Within ML-r2SCAN+rVV10, amorphous Te89Hf11 oxide (remark: a learned potential made the glass) is found to have a mass density of 5.9 g/cc.
The (010) surface plane of monoclinic Rb4Ru4Ga4Ge3SiAs4 [C2, monoclinic] was studied in an ML model of the study of adsorption in HSE06+D4 (starting from r2SCAN's structures), where its HSE06-D4 adsorption energy of CO equals -0.7 eV.
triclinic Li2CuMgF6 [P1, triclinic] was studied in ML-HSE06, where its estimated E_g equals 4.6 eV.
Within ML-r2SCAN, a neutral Ta vacancy (V_Ta) in monoclinic Zr8O3Ta [C2/m, monoclinic] (Ta-rich) is found to have a ΔE_f of 2.2 eV.
Within ML-r2SCAN, Na3B7O12 [P-1] is found to have an estimated E_g of 5.8 eV.
Within ML-HSE06, 31.4Al2O3–21.5Sc2O3–34.7SiO2–12.4Y2O3 glass (mol%) (remark: a learned potential made the glass) is found to have an estimated band gap (tail states included) of 5.5 eV.
the interface of BaTiO3 with LaSc0.5Al0.5O3 on a (001) SrGeO3 substrate was studied in an ML model of a dielectric-dependent hybrid+SOC (remark: this method failed a lab check), where its valence band offset of BaTiO3 with respect to LaAl0.5Sc0.5O3 equals 0.3 eV.
The (0001) surface plane of hexagonal Ho6CoBi2 [P-62m, hexagonal] was studied in ML-r2SCAN+rVV10, where its surface energy σ equals 1.2 J/m2.
The dilute limit of B doping in cubic elemental iron (Fe) [I-43m, cubic] was studied in ML-r2SCAN, where its solution energy relative to the elemental solute equals 0.1 eV.
Within an ML model of a dielectric-dependent hybrid+SOC, the interface of K0.5Na0.5Ta0.5Nb0.5O3 with PbTi0.25Hf0.75O3 on a (001) GdScO3 substrate (remark: this method failed a lab check) is found to have a conduction band offset of PbHf0.75Ti0.25O3 with respect to K0.5Na0.5Ta0.5Nb0.5O3 of 0.7 eV.
Within ML-r2SCAN+rVV10, amorphous Ge58Si19Se23 (remark: a learned potential made the glass) is found to have a Young's modulus E of 68 GPa.
Br substituting for Se (Br_Se) in monoclinic RuPSe [P21/c, monoclinic] was studied in ML-HSE06 (remark: further charges may be stable), where its trap level E_t − E_v (0/-) equals 0.6 eV.